Estimates for ideal, clean interfaces

{"compound": "film of L12 PaIr3 (110) on face-centered cubic Pt (110)", "method": "ML-predicted r2SCAN+rVV10", "work per unit area to separate the interface into two free surfaces [J/m2]": 5.68}
{"compound": "P63mc CuI(10-10) on Fddd Sc2Te3(001)", "method": "ML-predicted r2SCAN+rVV10", "work per unit area to separate the interface into two free surfaces [J/m2]": 0.32}
{"compound": "Ag (111) bonded to YOF (0001) (rhombohedral oxyfluoride structure)", "method": "ML-predicted r2SCAN+rVV10", "remark": "this method failed a lab check: a work of adhesion's change between two substrates", "reversible work per unit area to separate the interface into two free surfaces [J/m2]": 0.46}
{"compound": "film of trigonal Ni2In3 (10-10) on tetragonal Ga2Te5 (121)", "method": "ML-predicted r2SCAN+rVV10", "remark": "this method failed a lab check: work of separation", "work per unit area to separate the interface into two free surfaces [J/m2]": 1.32}
{"compound": "Pm-3m Ti3InN(110) on I4/mmm ZrH2(101)", "method": "ML-predicted r2SCAN+rVV10", "work per unit area to separate the interface into two free surfaces [J/m2]": 3}
{"compound": "film of ε-Ni3N (0001) on chalcopyrite MgGeP2 (110)", "method": "ML-predicted r2SCAN+rVV10", "remark": "this method failed a lab check: work of separation", "work per unit area to separate the interface into two free surfaces [J/m2]": 2.88}
{"compound": "film of cubic TiIr3 (111) on L12 NbRh3 (111)", "method": "ML-predicted r2SCAN+rVV10", "work per unit area to separate the interface into two free surfaces [J/m2]": 6.04}
{"compound": "film of tetragonal ZrS (001) on cubic GeTe (100)", "method": "ML-predicted r2SCAN+rVV10", "remark": "this method failed a lab check: work of separation", "work per unit area to separate the interface into two free surfaces [J/m2]": 0.76}
{"compound": "P42/mnm CrO2(100) on P-62m TaN(11-20)", "method": "ML-predicted r2SCAN+rVV10", "work per unit area to separate the interface into two free surfaces [J/m2]": 2.33}
{"compound": "film of hexagonal TiB2 (0001) on monoclinic Ca3V2O8 (201)", "method": "ML-predicted r2SCAN+rVV10", "remark": "this method failed a lab check: work of separation", "work per unit area to separate the interface into two free surfaces [J/m2]": 2.93}
{"compound": "film of cubic ZrO2 (110) on half-Heusler LiAlSi (110)", "method": "ML-predicted r2SCAN+rVV10", "work per unit area to separate the interface into two free surfaces [J/m2]": 1.41}
{"compound": "film of cubic Mo3Ga (100) on orthorhombic Ag2BaSnS4 (001)", "method": "ML-predicted r2SCAN+rVV10", "remark": "this method failed a lab check: work of separation", "work per unit area to separate the interface into two free surfaces [J/m2]": 2.49}
{"compound": "film of cubic PtSn2 (111) on cubic BP (110)", "method": "ML-predicted r2SCAN+rVV10", "remark": "this method failed a lab check: work of separation", "work per unit area to separate the interface into two free surfaces [J/m2]": 1.12}
{"compound": "film of cubic Pd3Sn (100) on face-centered cubic Pd (100)", "method": "ML-predicted r2SCAN+rVV10", "work per unit area to separate the interface into two free surfaces [J/m2]": 4.09}
{"compound": "film of A15 Nb3Au (110) on hexagonal AuSn (10-11)", "method": "ML-predicted r2SCAN+rVV10", "work per unit area to separate the interface into two free surfaces [J/m2]": 3.22}
{"compound": "film of cubic CuBr (110) on cubic perovskite RbGeI3 (110)", "method": "ML-predicted r2SCAN+rVV10", "work per unit area to separate the interface into two free surfaces [J/m2]": 0.23}